A fitted model's guesses for materials that may not exist:

ML-r2SCAN+rVV10 gives Ga₇Sb₃₆Te₅₇ glass (remark: a learned potential made the glass) a Young's modulus (Y) of 21.4 GPa.
ML-r2SCAN meta-GGA predicts that Ge₂O₃(SO₃) in No. 157 has an estimated band gap of 3.64 eV.
ML-r2SCAN+rVV10 predicts that amorphous La40Nb39Ti21 oxide (remark: a learned potential made the glass) has a gravimetric density of 5.25 g/cc.
ML-r2SCAN meta-GGA predicts that Mg₃WRh₄ in No. 139 has a shear modulus G of 84 GPa.